The numbers that follow are not calculations or measurements: all are machine-learned estimates of what the specified method would give. Some random noise has been added.

Note on a N–S defect pair (N_O–S_i) in monoclinic ordered Hf0.5Zr0.5O2 (Pc, no. 7, ordered alloy): Eb (neutral pair from neutral constituents, energy released on pairing) with ML-estimated HSE06 is about 1.7 eV.
The short answer is that the ML-estimated HSE06 binding energy (positive = bound) for neutral defects for a pair made of Zn in an interstitial position and S substituting for N in aluminum nitride (AlN) is 0.3 eV.
Question: For Si on O's site next to interstitial Li in wurtzite ZnO (P63mc), what is the binding energy of the complex for neutral defects (positive means attraction) in ML-estimated HSE06? Answer: 0.9 eV.
Modelling As on O's site next to interstitial C in rutile SnO2 (P42/mnm) with ML-estimated HSE06, one finds that the pairing energy (neutral defects, isolated defects minus complex) is about 1.0 eV.
Turning to Sc on Ga's site next to interstitial Pt in β-Ga2O3 (C2/m), the ML-estimated HSE06 binding energy (positive if they attract) (between neutral defects) amounts to about 0.9 eV.
In the ML-estimated HSE06 description of Au on Sc's site next to interstitial Ni in cubic Sc2O3 (Ia-3), the pair binding energy (neutral defects, positive if bound) is 5.0 eV.
When the Sc_Ge–C_i complex in α-quartz GeO2 is treated with ML-estimated HSE06, the binding energy (positive if they attract) (between neutral defects) is 2.8 eV.
The predicted pairing energy for neutral pair from neutral constituents (positive if bound) for interstitial Cu next to interstitial Sc in 4H-SiC (P63mc), using ML-estimated HSE06, is 0.75 eV.
For reference, the ML-estimated HSE06 pairing energy (energy cost of separating the pair) for neutral pair from neutral constituents for a complex of vanadium at an interstitial site and F replacing O in bixbyite In2O3 (Ia-3) is -0.88 eV.
The table lists the ML-estimated HSE06 pair binding energy (energy of the isolated neutral defects minus that of the neutral pair) for the nearest-neighbour configuration of the Sb_W substitutional defect and a vacancy left by a missing S atom in WS2 monolayer as 1.89 eV.
The entry for the (Be_Zn + Co_i) complex in zinc blende ZnS records the ML-estimated HSE06 binding energy (positive if they attract) (between neutral defects) as about 1.0 eV.
For a system consisting of F on O's site next to interstitial Ni in rutile SnO2 (P42/mnm), the ML-estimated HSE06 binding energy of the complex (isolated defects minus complex) for neutral defects is -0.4 eV.
System: a defect pair of O-site S and a Pt interstitial in monoclinic gallia; functional: ML-estimated HSE06; binding energy (neutral defects, energy released on pairing): about 0.5 eV.
Using ML-estimated HSE06, we find that the E$_b$ (neutral defects, > 0 is attractive) for Ti$_{Si}$–S$_{O}$ in Si$_2$N$_2$O (Cmc2$_1$) is 1.06 eV.
